Pm-3m TiRu(100) on F-43m InAs(100), fit 2 / ML-r2SCAN+rVV10 with HSE06 band edges (remark: this method failed a lab check) / n-type Schottky barrier -0.22 eV
SnPdHf (#115), (100) face / ML-DFT-PBEsol / work function Φ 4.02 eV
calcium sulfide (100)/RbLaO2(10-14) stack, lattice match 2 / ML-r2SCAN+rVV10 with HSE06 band edges / valence band discontinuity ΔEv (positive if higher in CaS) 0.65 eV
Ruddlesden-Popper Cd2Rb3Cl7 / ML-r2SCAN+rVV10 (remark: without LO-TO splitting) / ω_max(Γ) 276 cm⁻¹
amorphous La47Si46Ta7 oxide / ML-DFT (r2SCAN) (remark: a learned potential made the glass) / DC dielectric constant 14.2
HgMgTm4Cl8O4 (#14) / ML-r2SCAN+D4 / κL (avg., isotopically pure, 300 K, r2SCAN-BTE) 1.18 W m-1 K-1
Sn5Y2C8 (#123), (001) face / ML-r2SCAN+rVV10 / surface energy σ 0.34 J/m^2
melt-quenched amorphous Hf-Ta-O (cation ratio Hf:Ta = 63:37) / ML-DFT (r2SCAN) (remark: a learned potential made the glass) / DC dielectric constant 18.9
zirconia–Os3Ta interface, with 2 interfacial O atoms per nm² / ML-DFT (r2SCAN) (remark: a learned potential made the glass; this method failed a lab check) / effective work function (EWF) 4.36 eV
N36H26S4 (#2) / ML-hybrid DFT (HSE06) / predicted electronic band gap 3.96 eV
potassium oxide (111) on arsenic telluride (100) / ML-r2SCAN+rVV10 (remark: this method failed a lab check) / work of separation W_sep 0.35 J/m^2
Mn2YSrO5 (#123), (101) face / ML-DFT (r2SCAN) / work function Φ 2.96 eV